Surrogate-model predictions for real and hypothetical materials (not calculations).

ML-r2SCAN meta-GGA run on Ba5ZrN4F2 (space group Amm2, orthorhombic) finished: hole mass parallel to the c-axis = 2.32 m0
ML-r2SCAN+rVV10 run on Rb2Ag2PaTe4 (rubidium silver protactinium telluride) (space group C2/m, monoclinic) finished: hole mass parallel to the c-axis = 11.7 m0
ML-r2SCAN+rVV10 run on K2HfBr6 (potassium hexabromohafnate) (space group P-31m, trigonal) finished: hole mass parallel to the c-axis = 1.13 m0
ML-r2SCAN meta-GGA run on Li2AgSbS4 (space group I-42m, tetragonal) finished: hole mass parallel to the c-axis = 1.80 m0
ML-r2SCAN meta-GGA run on Na6Li9Bi2Ir3O15 (space group P21/c) finished: hole mass parallel to the c-axis = 4.7 m0
ML-r2SCAN+rVV10 run on Sb2MoBr6 (space group P-31m, trigonal) finished: hole mass parallel to the c-axis = 1.79 m0
ML-r2SCAN meta-GGA run on TlN3O8 (space group P-4, tetragonal) finished: hole mass parallel to the c-axis = 11.7 m0
ML-r2SCAN+rVV10 run on KRb2CdBr5 (potassium rubidium cadmium bromide) (space group I4/mcm, tetragonal) finished: hole mass parallel to the c-axis = 3.9 m0
ML-r2SCAN+U run on Sr3FeSbO6 (space group R-3c, rhombohedral) finished: hole mass parallel to the c-axis = 2.58 m0
ML-r2SCAN meta-GGA run on YAgOSe (space group R-3m, rhombohedral) finished: hole mass parallel to the c-axis = 2.97 m0
ML-r2SCAN meta-GGA run on Bi4NbO8Cl (space group Pbcn) finished: hole mass parallel to the c-axis = 3.2 m0
ML-r2SCAN+rVV10 run on BaBe2As2 (barium beryllium arsenide) (space group P-3m1, trigonal) finished: hole mass parallel to the c-axis = 0.97 m0
ML-r2SCAN meta-GGA run on LiBS2 (lithium metathioborate) (space group I-42d, tetragonal) finished: hole mass parallel to the c-axis = 0.62 m0
ML-r2SCAN+rVV10 run on Rb2CaMgAs2 (rubidium calcium magnesium arsenide) (space group P-4m2, tetragonal) finished: hole mass parallel to the c-axis = 6.1 m0
ML-r2SCAN meta-GGA run on SrNiF4 (strontium nickel fluoride) (space group P-4m2, tetragonal) finished: hole mass parallel to the c-axis = 12.3 m0
ML-r2SCAN meta-GGA run on Mg2Sn3O8 (magnesium tin oxide) (space group C2/c, monoclinic) finished: hole mass parallel to the c-axis = 3.5 m0
ML-r2SCAN meta-GGA run on K2TlRh3F12 (potassium thallium rhodium fluoride) (space group R-3m, rhombohedral) finished: hole mass parallel to the c-axis = 14.3 m0
ML-r2SCAN meta-GGA run on Mg2SiB2O7 (space group P-42_1m, tetragonal) finished: hole mass parallel to the c-axis = 6.0 m0
ML-r2SCAN+rVV10 run on Be2TeSe (space group Pna2_1, orthorhombic) finished: hole mass parallel to the c-axis = 0.95 m0
ML-r2SCAN meta-GGA run on KAgF4 (potassium tetrafluoroargentate) (space group I4/mcm, tetragonal) finished: hole mass parallel to the c-axis = 8.9 m0
ML-r2SCAN+rVV10 run on Nb3SICl6 (space group P3m1, trigonal) finished: hole mass parallel to the c-axis = 8.1 m0
ML-r2SCAN+rVV10 run on C22H28Br2N4O2PtCr2 (space group P-1, triclinic) finished: hole mass parallel to the c-axis = 10.5 m0
ML-r2SCAN meta-GGA run on RbBaCrH6 (space group P3m1) finished: hole mass parallel to the c-axis = 41 m0
ML-r2SCAN meta-GGA run on RbIrIO6 (space group P312) finished: hole mass parallel to the c-axis = 21.6 m0
ML-r2SCAN meta-GGA run on Ca2HfO4 (calcium hafnium oxide) (space group Pbam, orthorhombic) finished: hole mass parallel to the c-axis = 2.09 m0
ML-r2SCAN+U run on SrCaVF6 (space group P-31c) finished: hole mass parallel to the c-axis = 36 m0
ML-r2SCAN+rVV10 run on Cs(H2)(SH) (space group Pmc2_1, orthorhombic) finished: hole mass parallel to the c-axis = 2.35 m0
ML-r2SCAN meta-GGA run on CsNaZn2P2 (cesium sodium zinc phosphide) (space group P-3m1, trigonal) finished: hole mass parallel to the c-axis = 7.2 m0
ML-r2SCAN+U run on PbCrMn3O8 (lead chromium manganese oxide) (space group C2/m, monoclinic) finished: hole mass parallel to the c-axis = 2.21 m0
ML-r2SCAN meta-GGA run on SiBPN4 (space group R3, rhombohedral) finished: hole mass parallel to the c-axis = 1.13 m0
ML-r2SCAN+U run on Cs2Rb2Ni6RhAuN16 (space group Pm, monoclinic) finished: hole mass parallel to the c-axis = 3.4 m0
ML-r2SCAN meta-GGA run on Y2O2S (diyttrium dioxide sulfide) (space group P-3m1, trigonal) finished: hole mass parallel to the c-axis = 4.1 m0